| compound | method | remark | result |
|---|---|---|---|
| 1L PdSe2 supported on Ru(11-20) | ML-r2SCAN+rVV10 | - | unrelaxed work of separation W_sep 5.27 J/m2 |
| B0.76Sn0.16Al0.08O0.63N0.63 glass | ML-r2SCAN+rVV10 | a learned potential made the glass | ρ 2.99 g/cm^3 |